Surrogate-model predictions

Task: estimate the ML-predicted HSE06 result for the F_i-Nb_Hf complex in m-hafnium oxide (remark: shallow levels aren't counted).
Answer: transition level above valence band (-1/-2) 4.68 eV